A fitted model's guesses (not first-principles results)

When trigonal K₈RbBr (011̄2) in P3m1, No. 156 is calculated with ML-r2SCAN+rVV10, the surface energy σ is 0.15 J m-2.
When CsKCd2P2 in P-3m1 (at 300 K) is calculated with ML-r2SCAN+rVV10, the k_L (no isotope scattering) is 2.34 W/(m·K).
When Nb(110) in contact with SnO2-terminated cubic perovskite-type BaSnO₃(001) is calculated with ML-r2SCAN+rVV10 (remark: this method failed a lab check), the interfacial work of separation is 3.15 J m-2.
When Na(110) in contact with Sn-terminated orthorhombic perovskite-type CaSnO₃(010) is calculated with ML-r2SCAN+rVV10 with HSE06 band edges, the n-type SBH is 0.34 eV.
When a vacant O site in ferroelectric RbH₂AsO₄ (in the growth that favours it most) is calculated with ML-r2SCAN with HSE06 band edges (remark: further charges may be stable), the E_form (E_F at midgap) is 0.75 eV.
We ran ML-r2SCAN meta-GGA on cubic FeAsTe in P2₁3, No. 198 and found that its effective mass of a hole (m*_h) is 2.09 mₑ.
When tetragonal SnCdF₆ in P4₂/n, No. 86 is calculated with ML-r2SCAN+rVV10, the electron effective mass is 0.54 mₑ.
We ran ML-r2SCAN meta-GGA on a dilute Mn impurity in fcc Rh and found that its solution energy relative to the elemental solute is -0.84 eV.
When GaAs₀.₈₇₅P₀.₁₂₅/AlAs₀.₇₅P₀.₂₅, coherently strained to (110)-oriented GaAs is calculated with ML-HSE06 + spin-orbit coupling (remark: this method failed a lab check), the ΔE_c (AlAs₀.₇₅P₀.₂₅ relative to GaAs₀.₈₇₅P₀.₁₂₅) is -0.03 eV.
When Pnma LaBO3(101) on P63/mmc K3As(10-11) is calculated with ML-r2SCAN+rVV10 with HSE06 band edges, the ΔE_v (LaBO₃ relative to K₃As) is -3.78 eV.
We ran ML-r2SCAN+rVV10 on Pm-3m LaSn3(110) on I222 Ag2BaSnSe4(100) (remark: this method failed a lab check) and found that its interfacial work of separation is 0.96 J m-2.
We ran ML-r2SCAN meta-GGA on triclinic Rb₄Ge₅Te₈Ru₂Pt₂ in P1̄, No. 2 and found that its estimated band-gap energy is 0.75 eV.
When orthorhombic Al₂Ba₂Nb₂CaSi in Cmcm, No. 63 is calculated with ML-HSE06 hybrid DFT, the estimated band-gap energy is 0.00 eV.
When LaAlO3/LaScO3 on LSAT(001) is calculated with an ML model of a dielectric-dependent hybrid + spin-orbit coupling (remark: this method failed a lab check), the ΔE_v (LaAlO₃ relative to LaScO₃) is -0.10 eV.
When trigonal Cu₂SiS₃ in P3₁, No. 144 (at 300 K) is calculated with ML-r2SCAN meta-GGA, the k_L (no isotope scattering) is 3.7 W/(m·K).
We ran ML-r2SCAN+U+rVV10 on monoclinic Zr₂O₅H₂ (102̄) in P2₁/c, No. 14 and found that its surface energy σ is 0.95 J m-2.